According to an ML model of a dielectric-dependent hybrid+SOC, BiScO3/Ba0.5Ca0.5HfO3 on AgNbO3(001) (remark: this method failed a lab check) has an Ec(Ba0.5Ca0.5HfO3) - Ec(BiScO3) of 1.08 eV.
According to an ML model of a dielectric-dependent hybrid+SOC, the LaScO3–BaTi0.25Ge0.75O3 heterointerface, (001) orientation, at the in-plane lattice constant of NdGaO3 (remark: this method failed a lab check) has an Ec(BaTi0.25Ge0.75O3) - Ec(LaScO3) of -2.81 eV.
At the ML model of a dielectric-dependent hybrid+SOC level, the Ca0.5Pb0.5TiO3–BaTiO3 heterointerface, (001) orientation, at the in-plane lattice constant of Sr0.5Ca0.5GeO3 (remark: this method failed a lab check) shows an Ec(BaTiO3) - Ec(Ca0.5Pb0.5TiO3) of -0.21 eV.
At the ML model of a dielectric-dependent hybrid+SOC level, the Sr0.5Ba0.5TiO3–Ba0.5Pb0.5Hf0.25Ti0.75O3 heterointerface, (001) orientation, at the in-plane lattice constant of NdGaO3 (remark: this method failed a lab check) shows an Ec(Ba0.5Pb0.5Hf0.25Ti0.75O3) - Ec(Sr0.5Ba0.5TiO3) of -0.15 eV.
According to an ML model of a dielectric-dependent hybrid+SOC, the La0.5Y0.5Al0.5Sc0.5O3–LaAl0.75Lu0.25O3 heterointerface, (001) orientation, at the in-plane lattice constant of SrTiO3 (remark: this method failed a lab check) has an Ec(LaAl0.75Lu0.25O3) - Ec(La0.5Y0.5Al0.5Sc0.5O3) of -0.41 eV.
At the ML model of a dielectric-dependent hybrid+SOC level, AgNbO3/BiAl0.25Sc0.75O3 on NaNbO3(001) (remark: this method failed a lab check) shows an Ec(BiAl0.25Sc0.75O3) - Ec(AgNbO3) of 1.24 eV.
According to an ML model of a dielectric-dependent hybrid+SOC, SrZr0.5Sn0.5O3/LaScO3 on PbSnO3(001) (remark: this method failed a lab check) has an Ec(LaScO3) - Ec(SrZr0.5Sn0.5O3) of 0.03 eV.
At the ML model of a dielectric-dependent hybrid+SOC level, the Ba0.5Sr0.5TiO3–LaScO3 heterointerface, (001) orientation, at the in-plane lattice constant of K0.5Na0.5TaO3 (remark: this method failed a lab check) shows an Ec(LaScO3) - Ec(Ba0.5Sr0.5TiO3) of 2.71 eV.
According to an ML model of a dielectric-dependent hybrid+SOC, the β-(Al0.625Ga0.375)2O3–β-(Al0.375Ga0.625)2O3 heterointerface, (001) orientation, at the in-plane lattice constant of β-Ga2O3 (remark: this method failed a lab check) has an Ec(β-Al0.75Ga1.25O3) - Ec(β-Al1.25Ga0.75O3) of -0.47 eV.
According to an ML model of a dielectric-dependent hybrid+SOC, the β-Al0.25In0.25Ga1.5O3–β-(Al0.75In0.25)2O3 heterointerface, (010) orientation, at the in-plane lattice constant of β-In0.25Ga1.75O3 (remark: this method failed a lab check) has an Ec(β-Al1.5In0.5O3) - Ec(β-Al0.25In0.25Ga1.5O3) of 0.83 eV.
At the ML model of a dielectric-dependent hybrid+SOC level, the BiGaO3–PbTiO3 heterointerface, (001) orientation, at the in-plane lattice constant of NaSbO3 (remark: this method failed a lab check) shows an Ec(PbTiO3) - Ec(BiGaO3) of -0.67 eV.
According to an ML model of a dielectric-dependent hybrid+SOC, the La0.5Y0.5Ga0.25Sc0.75O3–PbSnO3 heterointerface, (001) orientation, at the in-plane lattice constant of PrScO3 (remark: this method failed a lab check) has an Ec(PbSnO3) - Ec(La0.5Y0.5Ga0.25Sc0.75O3) of -2.68 eV.